Estimates from a network trained on simulations for real and hypothetical materials (not simulated directly).

With ML-r2SCAN+rVV10, we obtain for bilayer Ta3I8 (remark: this method failed a lab check) a work of separation of 0.251 J/m². Calculations on Cd0.75Mg0.25Te/Zn0.125Cd0.875Te on CdTe(001) with ML-HSE06 with spin–orbit coupling (remark: this method failed a lab check) yield an electron barrier from the first layer into the second of -0.19 eV. With ML-HSE06 with spin–orbit coupling, we obtain for the GaSb$_{0.25}$As$_{0.75}$/Ga$_{0.375}$Al$_{0.625}$P heterojunction (substrate: AlAs$_{0.9375}$Sb$_{0.0625}$(001)) (remark: this method failed a lab check) an electron barrier from the first layer into the second of -0.15 eV. With ML-DFT-r2SCAN, we obtain for La$_3$NiRh$_2$In$_2$Cu (Amm2, #38) a bulk modulus of 88 GPa. Calculations on Cd2HgSO2 (P21/c) with ML-DFT-r2SCAN yield a static permittivity of 11.8. Calculations on amorphous Ti67Y33 oxide with ML-r2SCAN+rVV10 (remark: a learned potential made the glass) yield a Young's modulus of 122 GPa. With ML-DFT-r2SCAN, we obtain for a (201) slab of Ga$_2$Mo intermetallic (P4$_2$/mnm, #136) a work function of 4.40 eV. Calculations on a neutral S-site vacancy in copper osmium sulfide (CuOsS$_3$) (R$\bar{3}$c, #167) (sulfur chemical potential at its upper limit) with ML-DFT-r2SCAN yield a defect formation energy of 2.28 eV. Calculations on trigonal SrZn$_2$As$_2$(10$\bar{1}$1) on chalcopyrite CuInTe$_2$(110) with ML-r2SCAN+rVV10 with HSE06 band edges yield a valence offset (film less substrate) of 0.38 eV. With ML-DFT-r2SCAN, we obtain for iron nickel magnesium nitride (FeNi$_2$MgN) (P4/mmm, #123) an energy of formation of -0.22 eV per atom. With ML-DFT-r2SCAN, we obtain for a dilute Ta solute in Sn (Fd$\bar{3}$m, #227) a heat of solution from its element of 3.11 eV. With ML-DFT-r2SCAN, we obtain for magnesium gallium aluminum telluride (Mg$_3$GaAlTe$_4$) (I$\bar{4}$m2, #119) an electronic permittivity of 7.47. With ML-DD-RSH-CAM with spin-orbit coupling, we obtain for lead cadmium oxide (PbCd$_{26}$O$_{27}$) (F$\bar{4}$3m, #216) an estimated band gap of 1.15 eV. With ML-r2SCAN+rVV10 with HSE06 band edges, we obtain for N in an interstitial position in GeO (Pca2$_1$, #29) (growth conditions giving the lowest defect formation energy) (remark: further charges may be stable) a formation energy with Fermi level in mid gap of 2.50 eV. With ML-DFT-HSE06, we obtain for thallium mercury zinc sulfide (Tl$_2$Hg$_2$ZnS$_4$) (Pbcn, #60) an electronic permittivity of 7.19. Calculations on Ga7Pd9Sn9 (C2) with ML-DFT-PBEsol yield an estimated band gap of 0.00 eV.